Working with CuCaCl4? Remember its ML-estimated hardness is 1.38 gigapascals.